Output of a DFT surrogate for known or invented materials.

ML-r2SCAN+rVV10 with HSE06 band edges gives P-3m1 CaZn2P2(0001) on P42/mnm SnO2(100) a conduction band step from the substrate to the film of 1.99 eV.

ML-r2SCAN+rVV10 with HSE06 band edges gives cubic rubidium manganese fluoride (100) grown on cubic magnesium sulfide (100) a conduction band step from the substrate to the film of 0.13 eV.

ML-r2SCAN+rVV10 with HSE06 band edges predicts that P-3m1 CaMg2As2(0001) on F-43m InSb(110) has a conduction band step from the substrate to the film of 1.45 eV.

ML-r2SCAN+rVV10 with HSE06 band edges predicts that cubic sodium chloride (100) grown on cubic zinc telluride (111)A, coincidence cell 2 has a conduction band step from the substrate to the film of 1.03 eV.

ML-r2SCAN+rVV10 with HSE06 band edges predicts that tetragonal Rb2CaH4 (001) grown on cubic potassium magnesium fluoride (100) has a conduction band step from the substrate to the film of -1.69 eV.

ML-r2SCAN+rVV10 with HSE06 band edges gives cubic calcium selenide (100) grown on tetragonal copper indium telluride (110) a conduction band step from the substrate to the film of 1.00 eV.

ML-r2SCAN+rVV10 with HSE06 band edges gives orthorhombic arsenic pentoxide (100) grown on hexagonal zinc oxide (10-10) a conduction band step from the substrate to the film of -0.48 eV.

ML-r2SCAN+rVV10 with HSE06 band edges predicts that cubic Ca3PN (100) grown on CdPtF6 (01-12) (R-3) has a conduction band step from the substrate to the film of 0.73 eV.

ML-r2SCAN+rVV10 with HSE06 band edges gives I-42d CdGeAs2(100) on Pnma Ca2Sn(101) a conduction band step from the substrate to the film of -0.36 eV.

ML-r2SCAN+rVV10 with HSE06 band edges predicts that R3m MoS2(0001) on I-4 Cu2CaSnS4(100) has a conduction band step from the substrate to the film of 0.18 eV.

ML-r2SCAN+rVV10 with HSE06 band edges predicts that rhombohedral sodium lutetium sulfide (0001) grown on tetragonal Ba2ZrO4 (110) has a conduction band step from the substrate to the film of 0.06 eV.

ML-r2SCAN+rVV10 with HSE06 band edges predicts that P-3m1 BaMg2Sb2(0001) on Ia-3 In2O3(110) has a conduction band step from the substrate to the film of 1.34 eV.

ML-r2SCAN+rVV10 with HSE06 band edges gives orthorhombic lead(II) oxide (100) grown on cubic calcium oxide (100) a conduction band step from the substrate to the film of -2.51 eV.

ML-r2SCAN+rVV10 with HSE06 band edges gives orthorhombic Cu2MgSiS4 (010) grown on hexagonal zinc sulfide (10-10) [4H polytype] a conduction band step from the substrate to the film of 0.20 eV.

ML-r2SCAN+rVV10 with HSE06 band edges gives cubic magnesium sulfide (100) grown on cubic zinc gallate (110) a conduction band step from the substrate to the film of 1.26 eV.

ML-r2SCAN+rVV10 with HSE06 band edges predicts that tetragonal SmSF (001) grown on hexagonal chromium disilicide (10-10) (remark: 4f levels left out) has a conduction band step from the substrate to the film of -1.41 eV.

ML-r2SCAN+rVV10 with HSE06 band edges gives orthorhombic barium chloride (001) grown on rhombohedral RbLuS2 (10-14) a conduction band step from the substrate to the film of 0.97 eV.

ML-r2SCAN+rVV10 with HSE06 band edges predicts that orthorhombic disilicon dinitride oxide (110) grown on tetragonal SrTiN2 (001) has a conduction band step from the substrate to the film of 3.14 eV.

ML-r2SCAN+rVV10 with HSE06 band edges gives cubic calcium selenide (100) grown on cubic indium phosphide (110), coincidence cell 2 a conduction band step from the substrate to the film of 1.02 eV.

ML-r2SCAN+rVV10 with HSE06 band edges gives orthorhombic strontium pyrotantalate (010) grown on cubic silicon (110), coincidence cell 4 a conduction band step from the substrate to the film of -0.47 eV.

ML-r2SCAN+rVV10 with HSE06 band edges predicts that cubic tin telluride (100) grown on tetragonal tellurium dioxide (101) has a conduction band step from the substrate to the film of -0.66 eV.

ML-r2SCAN+rVV10 with HSE06 band edges gives P63/mmc BN(0001) on F-43m GaN(111)A a conduction band step from the substrate to the film of 2.91 eV.

ML-r2SCAN+rVV10 with HSE06 band edges predicts that P63/mmc BaAgSb(10-10) on P63mc ZnO(11-20) has a conduction band step from the substrate to the film of 0.66 eV.

ML-r2SCAN+rVV10 with HSE06 band edges gives cubic lithium antimonide (110) grown on cubic lithium bromide (100) a conduction band step from the substrate to the film of -1.34 eV.

ML-r2SCAN+rVV10 with HSE06 band edges predicts that orthorhombic silver(III) oxide (010) grown on tetragonal Sr4P2O (001) has a conduction band step from the substrate to the film of -1.34 eV.

ML-r2SCAN+rVV10 with HSE06 band edges gives cubic gallium phosphide (110) grown on orthorhombic red lead (100) a conduction band step from the substrate to the film of 1.26 eV.

ML-r2SCAN+rVV10 with HSE06 band edges gives silicon carbide (110) (F-43m) grown on orthorhombic BiGaO3 (010) a conduction band step from the substrate to the film of 0.17 eV.

ML-r2SCAN+rVV10 with HSE06 band edges predicts that trigonal ThCu2P2 (0001) grown on orthorhombic La3TaO7 (110) has a conduction band step from the substrate to the film of -2.23 eV.

ML-r2SCAN+rVV10 with HSE06 band edges predicts that cubic calcium telluride (100) grown on rhombohedral CaGa2As2 (10-14) has a conduction band step from the substrate to the film of -0.25 eV.

ML-r2SCAN+rVV10 with HSE06 band edges gives cubic potassium bromide (110) grown on orthorhombic AlInN2 (010) [wurtzite (10-10)] a conduction band step from the substrate to the film of 1.15 eV.

ML-r2SCAN+rVV10 with HSE06 band edges predicts that tetragonal copper gallium sulfide (110) grown on tetragonal germanium dioxide (100) has a conduction band step from the substrate to the film of 1.51 eV.

ML-r2SCAN+rVV10 with HSE06 band edges gives R-3 ScCl3(0001) on Ia-3d Y3Al5O12(110) a conduction band step from the substrate to the film of -3.13 eV.